Machine-learning estimates, not calculations

formula, method, remark, interfacial work of separation [J m-2]
Pm-3m LuPd(100) on R3m InSe(0001), ML-r2SCAN+rVV10, this method failed a lab check: work of separation, 2.2